Ca4GeTe5 (I4) was studied in ML-r2SCAN+rVV10, where its effective mass of holes in the c direction equals 0.66 m_0. AuNi5Si6 (No. 65) was studied in ML-r²SCAN, where its spectral width of the indefinite-permittivity range equals 0.000 eV. Within ML-r²SCAN, LuOF (No. 166) is found to have a Fröhlich polaron coupling constant for holes of 6.5. Within ML-r2SCAN with spin–orbit coupling, RbBaLaS4 (P21/m) is found to have a valence-band spin splitting Δ_v of 0.00 meV. Te7Co2Cu (No. 2) was studied in ML-r²SCAN, where its degree of spin polarization of the current equals 50 %. Within ML-r²SCAN, ZnSc2La (No. 123) is found to have a mean imaginary dielectric constant ε₂ due to interband transitions at wavelengths of 800 to 2500 nm of 37.9. Within ML-r2SCAN+rVV10, SiC(100) [F-43m] with a cubic BN(100) overlayer is found to have an interface dipole Δ of -0.94 eV. V4NbGdO12 (No. 5) was studied in ML-HSE, where its energy by which FM order is favored over the best competing order equals -1 meV per magnetic atom. Within ML-r2SCAN+rVV10, Zr0.5Mg0.45Y0.05O1.128N0.265 glass (remark: a learned potential made the glass) is found to have a ⟨CN_cation⟩ of 5.45. BiLaS (No. 129) was studied in ML-r2SCAN+rVV10, where its lowest principal unscreened plasma frequency equals 0.52 eV. MgSi2Tc4PtRh2O18 (No. 5) was studied in ML-r²SCAN, where its transverse elastic wave velocity v_t equals 3.90 km s⁻¹. H16Se7SBr42Cl6 (No. 82) was studied in ML-r2SCAN shifted to the HSE06 gap with spin–orbit coupling, where its n at 589 nm equals 2.45.